Machine-learning estimates for materials that may not exist (not first-principles results)

## K4Gd2USn4O16 (space group P-1)
ML-r2SCAN results
hole mass: 4.7 m_e

## VSb2Se4 (space group C2/m, no. 12)
ML-r2SCAN results
electronic permittivity by r2SCAN: 12.3

## Li2Co5O10 (space group C2/m, no. 12)
ML-r2SCAN results
predicted band gap: 0.17 eV

## Na3MnIn3O8 (space group R-3m, no. 166)
ML-r2SCAN+U and HSE06 results
static dielectric constant: 9.9